Rough figures, taken from calculations and perturbed at random

Task: estimate the approximate DFT-HSE06 result for a H–Ti defect pair (H_i–Ti_Al) in wurtzite AlN.
Answer: pair binding energy for Ti_Al′ + H_i′ → (Ti_Al–H_i)′′ (energy cost of separating the pair) 0.11 eV

Q: What does approximate DFT-HSE06 give for a vacancy of O next to interstitial H in monoclinic HfO2 (P21/c) (remark: the atom fills the vacancy)?
A: The pair binding energy for V_O^{×} + H_i^{•} → (V_O–H_i)^{•} (energy cost of separating the pair) is 2.76 eV.

Q: What does approximate DFT-HSE06 give for a Ti–C defect pair (Ti_Zr–C_O) in baddeleyite (ZrO2)?
A: The (2+/2-) level relative to the valence band maximum is 3.51 eV.

Q: What does approximate DFT-HSE06 give for a Sn–Mg defect pair (Sn_In–Mg_Zn) in InGaZnO4 (P2/m, monoclinic) (modeled as an ordered alloy)?
A: The pair binding energy for Mg_Zn^{×} + Sn_In^{•} → (Mg_Zn–Sn_In)^{•} (energy cost of separating the pair) is -0.01 eV.

Q: What does approximate DFT-HSE06 give for O on N's site next to a vacancy of B in BN (F-43m)?
A: The pair binding energy for O_N^{•} + V_B′′ → (O_N–V_B)′ (energy cost of separating the pair) is 3.7 eV.

Q: What does approximate DFT-HSE06 give for a H–C defect pair (H_i–C_Si) in low quartz (SiO2)?
A: The pair binding energy for C_Si^{×} + H_i′ → (C_Si–H_i)′ (energy cost of separating the pair) is 1.18 eV.

Task: estimate the approximate DFT-HSE06 result for a Si–S defect pair (Si_Ge–S_Ge) in diamond-cubic Ge (Fd-3m, cubic).
Answer: (2+/1+) level relative to the valence band maximum 0.16 eV

Q: What does approximate DFT-HSE06 give for Zn migration by the interstitial mechanism in BAs (F-43m) (zinc-blende, charge +2)?
A: The 3D migration barrier is 1.45 eV.

Task: estimate the approximate DFT-HSE06 result for a H–vacancy defect pair (H_i–V_C) in 4H-SiC.
Answer: pair binding energy for V_C^{×} + H_i′ → (V_C–H_i)′ (energy cost of separating the pair) 1.63 eV

Task: estimate the approximate DFT-HSE06 result for a vacancy–N defect pair (V_O–N_O) in alpha-Al2O3 (R-3c, rhombohedral).
Answer: pair binding energy for N_O^{•} + V_O^{••} → (N_O–V_O)^{•••} (energy cost of separating the pair) 0.5 eV

Q: What does approximate DFT-HSE06 give for a H–Si defect pair (H_i–Si_Ga) in zincblende GaP?
A: The pair binding energy for Si_Ga^{•} + H_i^{•} → (Si_Ga–H_i)^{••} (energy cost of separating the pair) is -0.44 eV.

Q: What does approximate DFT-r2SCAN give for B interstitial migration in rutile SnO2 (charge state +3)?
A: The barrier to migration in the [0 0 1] direction is 0.8 eV.